# Output of a DFT surrogate

* RbLiCr3CuNiO12 (I-4): ML-r2SCAN+U ΔEf -1.67 eV per atom
* Na2MgSi5O12 (P2/c), Li on Mg's site: ML-r2SCAN with HSE06 band edges (remark: further charges may be stable) ε(0/1-) − Ev 1.85 eV
* (110)-oriented orthorhombic Ho(TeSe3)Cl surface (#62), from the bulk band edges: ML-r2SCAN (remark: 4f levels left out) ionization energy 6.22 eV
* (10-13)-oriented hexagonal Pd2TaGa surface (#194): ML-r2SCAN E_vac − EF 4.39 eV
* (100)-oriented tetragonal MgCo3Ga2 surface (#123): ML-r2SCAN H adsorption energy (r2SCAN) -0.90 eV
* amorphous Si49Se37S14: ML-r2SCAN+rVV10 (remark: a learned potential made the glass) ρ 2.92 g/cc
* Cc Cu2GeS3(010)/P6_3/mmc SrIn2P2(10-10) junction: ML-r2SCAN+rVV10 with HSE06 band edges valence band offset of Cu2GeS3 with respect to SrIn2P2 -1.18 eV
* NbN(100)/single-layer WSi2N4: ML-r2SCAN+rVV10 with HSE06 band edges (remark: this method failed a lab check) ΦBn 0.07 eV